# Output of a DFT surrogate for materials that may not exist (not calculations)

## BeZn2P2 (P1), Be on Zn's site
ML-DFT-HSE06 results
remark: further charges may be stable
(0/+) defect level above the top of the valence band: 0.01 eV